ML-r2SCAN with hybrid band edges predicts that amorphous Si0.6Tb0.4O1.8 on GaN (remark: a learned potential made the glass; this method failed a lab check; 4f levels left out) has a conduction band discontinuity (Si$_{0.6}$Tb$_{0.4}$O$_{1.8}$ minus GaN) of 3.05 eV. ML-r2SCAN+rVV10 gives monolayer PbI2 on Ta2Se a W$_{ad}$ (unrelaxed) of 0.22 J/m². ML-r2SCAN predicts that the (110) surface plane of cubic AuNi$_2$Ce (space group Fm-3m) has a surface formation energy of 0.92 J/m². ML-r2SCAN+rVV10 predicts that Pm-3m PbTiO3(100) on C2/m Ni3Sn4(001) (remark: this method failed a lab check) has a separation work of 1.29 J/m². ML-r2SCAN+rVV10 with HSE06 band edges predicts that PdP$_2$O$_6$(010) deposited on Sr$_2$TiO$_4$(001), fit 2 has a valence band lineup (PdP$_2$O$_6$ measured from Sr$_2$TiO$_4$) of -1.83 eV. ML-r2SCAN gives the (1-12) surface plane of triclinic Pt$_2$Au$_3$ (space group P-1) a surface formation energy of 1.17 J/m². ML-r2SCAN gives the (100) surface plane of monoclinic Ag$_2$SiSe$_3$ (space group P2$_1$/c) (from the bulk band edges) an IP of 5.41 eV. ML-r2SCANh gives orthorhombic Sb$_2$TeSeO (space group Pnma) a static relative permittivity of 106. ML-r2SCAN+rVV10 predicts that tetragonal Sn$_2$MnSeO$_2$ (space group I4/mmm) (at 300 K) has a κ$_L$ (isotopically pure) of 2.15 W m-1 K-1. ML-r2SCAN predicts that orthorhombic PtRuMnV (space group Pmmm) has a bulk modulus B of 200 GPa. ML-r2SCAN gives the (11-22) surface of Mg3RaO (space group P63/mmc) a surface formation energy of 0.53 J/m². ML-r2SCANh gives orthorhombic Zn$_4$HgGe$_5$As$_{10}$ (space group Cmce) (remark: without LO-TO splitting) a top zone-centre optical mode of 288 cm⁻¹. ML-PBEsol predicts that the (110) surface of IrGeP (space group Pmn21) has a surface formation energy of 1.63 J/m². ML-r2SCAN predicts that hexagonal Pt$_6$Rh$_{29}$Ta$_5$ (space group P-6m2) has a plasma energy of 3.93 eV. ML-r2SCAN+rVV10 gives the WS$_2$ monolayer/Mg(10-10) interface a W$_{ad}$ (unrelaxed) of 0.50 J/m². ML-HSE06 + spin-orbit coupling gives the Ge/GaAs$_{1-x}$P$_x$ (x = 0.3125) interface, strained to GaAs (001) (remark: this method failed a lab check) a valence band lineup (Ge measured from GaAs$_{0.6875}$P$_{0.3125}$) of 0.65 eV.